Properties predicted by machine learning for materials that may not exist (not first-principles results)

ML-r²SCAN run on a-SiO2-ZnO-In2O3 (molar ratio 82.1:15.4:2.6) (remark: a learned potential made the glass) finished: static dielectric constant = 5.01
an ML model of a dielectric-dependent hybrid + SOC run on Ba0.5Pb0.5TiO3–YScO3 heterointerface on a (001) KTa0.75Sb0.25O3 substrate (remark: this method failed a lab check) finished: hole barrier from the first layer into the second = 0.82 eV
ML-r2SCAN on a learned potential's paths run on trigonal Ca5Nb4O15 [P-3c1], calcium vacancy diffusion, ion charge: 2, path: the easiest finished: migration barrier = 0.82 eV
ML-r²SCAN run on a-ZrO2 with a crystalline MoNbC2 overlayer, with 2 interfacial O atoms per nm² (remark: a learned potential made the glass; this method failed a lab check) finished: effective work function = 4.16 eV
ML-r²SCAN run on orthorhombic Sc3Ni6Si5 [Immm] finished: shear modulus = 95 GPa
ML-r²SCAN run on rhombohedral MnSc2TiO6 [R3], Mn–Sc antisite pair, charge: 0 finished: energy to exchange two nearby atoms = 0.56 eV
ML-HSE06 + SOC run on InPSb (56.25% Sb)–GaAs heterointerface on a (001) GaSb substrate (remark: this method failed a lab check) finished: electron barrier from the first layer into the second = -0.31 eV
ML-r²SCAN run on triclinic Rb6ScFeF12 [P-1], (10-1)-oriented surface finished: surface energy = 0.30 J/m2
ML-r²SCAN run on Y6Sc3In13 [Immm], In and Sc on each other's sites, charge: 0 finished: energy to exchange two nearby atoms = 1.12 eV
ML-r2SCAN with HSE06 band edges run on rhombohedral SiC2O2Br2 [R3c], Br_O center (remark: further charges may be stable) finished: transition level above valence band (0/-1) = 2.95 eV
ML-DD-RSH-CAM run on monoclinic Ga2Al4Sb3As3 [C2], V_Al center (remark: further charges may be stable) finished: transition level above valence band (0/-1) = 0.43 eV
ML-HSE06 run on orthorhombic Rb2CrS2 [Immm], (101)-oriented surface, from the bulk band edges finished: ionization energy = 3.08 eV
ML-HSE06 run on orthorhombic Sr3VO6 [Cmc2_1], (100)-oriented surface, from the bulk band edges finished: ionization energy = 4.69 eV
ML-r²SCAN run on Be3Fe on amorphous HfO2 (remark: a learned potential made the glass; this method failed a lab check) finished: effective work function = 3.58 eV
ML-RPBE run on Fe3GeSb [R-3m], (01-12) surface finished: adsorption energy of H by RPBE = -0.43 eV
ML-r²SCAN run on rhombohedral W6Mo [R-3], (10-11)-oriented surface finished: work function = 4.16 eV